Surrogate-model predictions

ML-predicted r2SCAN+rVV10 gives P63/mmc Sr(0001) on Fm-3m InTe(100) a work of separation of 1.49 J/m².
ML-predicted r2SCAN+rVV10 gives Im-3m Cr(110) on I41/amd Sn(100) a work of separation of 2.67 J/m².
ML-predicted r2SCAN+rVV10 gives rhombohedral Sr2NI(10-14) on orthorhombic FeP2(010) a work of separation of 0.61 J/m².
ML-predicted r2SCAN+rVV10 predicts that hexagonal AuSn(10-10) on monoclinic ZrTe3(001) has a work of separation of 0.56 J/m².
ML-predicted r2SCAN+rVV10 predicts that Fm-3m Ac(100) on Pm-3m Na3OCl(100) (remark: this method failed a lab check: work of separation) has a work of separation of 1.22 J/m².
ML-predicted r2SCAN+rVV10 gives fcc Au(110) on rhombohedral GeTe(11-20) (remark: this method failed a lab check: work of separation) a work of separation of 1.32 J/m².
ML-predicted r2SCAN+rVV10 gives B27-TiB(101) on hexagonal MoS2(0001) (remark: this method failed a lab check: work of separation) a work of separation of 2.19 J/m².
ML-predicted r2SCAN+rVV10 gives hexagonal Zr(10-10) on hexagonal AlN(0001)B (remark: this method failed a lab check: work of separation) a work of separation of 3.77 J/m².
ML-predicted r2SCAN+rVV10 predicts that hexagonal NbN(10-10) on hexagonal Si3N4(10-10) (remark: this method failed a lab check: work of separation) has a work of separation of 2.06 J/m².
ML-predicted r2SCAN+rVV10 predicts that monoclinic HfS3(001) on rhombohedral LaSb5O12(10-14) has a work of separation of 0.2 J/m².
ML-predicted r2SCAN+rVV10 gives orthorhombic ZrPtGe(001) on hexagonal Ti2AlC(0001) a work of separation of 4.34 J/m².
ML-predicted r2SCAN+rVV10 gives hexagonal PtSb(10-10) on hexagonal InGaO3(0001) (remark: this method failed a lab check: work of separation) a work of separation of 0.79 J/m².
ML-predicted r2SCAN+rVV10 predicts that fcc Co(111) on body-centered tetragonal In(110) has a work of separation of 2.25 J/m².
ML-predicted r2SCAN+rVV10 gives P-4m2 Ga2AsP(001) [zincblende (100)] on Fm-3m CaO(100) a work of separation of 0.85 J/m².
ML-predicted r2SCAN+rVV10 predicts that body-centered tetragonal In(110) on hexagonal Mg(10-11) has a work of separation of 1.27 J/m².
ML-predicted r2SCAN+rVV10 gives Im-3m W(100) on Pnma Pt2Ge3(201) a work of separation of 4.21 J/m².